Rough figures, taken from calculations and perturbed at random.

Our approximate HSE06 estimate of the E(+4/+3) - E_VBM for a N–Sc defect pair (N_O–Sc_Zr) in baddeleyite (zirconia) (remark: N_O–Sc_Zr(+4) may not be converged; the host may rearrange around N_O–Sc_Zr(+3)) is 1.62 eV.
For Sb_Ge or Sb_Si at the Si0.5Ge0.5/Si(110) interface (1.19×10¹⁴ per cm²) (remark: the alloy is an ordered stand-in), we find the approximate r2SCAN dopant segregation energy (interface minus Si bulk) to be 0.0 eV.
For a system consisting of diffusion of B-site Si via B vacancies in zincblende boron arsenide (-2 charge state), the approximate HSE06 highest saddle-point energy for solute jumps is about 1.6 eV.
The E_b (neutral defects, energy released on pairing) obtained with approximate HSE06 for S on N's site next to Zn on Al's site in wurtzite AlN (P63mc) is about 5.29 eV.
In the approximate HSE06 description of a N–N defect pair (N_O–N_O) in cubic scandium oxide, the E_CBM - E(+3/+2) is 4.14 eV.
Turning to a La–Y defect pair (La_Ca–Y_Ca) in fluorite calcium fluoride (remark: the host may rearrange around La_Ca–Y_Ca(-1); the host may rearrange around La_Ca–Y_Ca(-2); at or just beyond a band edge in HSE06), the approximate PBE0 E_CBM - E(−1/−2) amounts to about 0.6 eV.
When a (11-22) grain boundary in Ru with O in hole 3 is treated with approximate r2SCAN (Ansatz, on a learned potential's structure, mesh ang: 32), the mean segregation energy ΔE_seg per point defect is -0.60 eV.
At the approximate r2SCAN+rVV10 with HSE06 band edges level, the E_v(bottom layer) - E_v(top layer) for a bilayer with phosphorene on top of PbFI (remark: this method failed a lab check: barrier for holes) is about -1.43 eV.
Property: unrelaxed work of separation W_sep; system: single-layer MoS2 in contact with HfN(100); approximate r2SCAN+rVV10 value: 1.6 J/m^2.
